Ti2PtGe9 (space group Imm2) by ML-DFT-r2SCAN -> C44 52 GPa
triclinic Mn3V4O14 (space group P-1) by ML-r2SCAN+U -> C44 39 GPa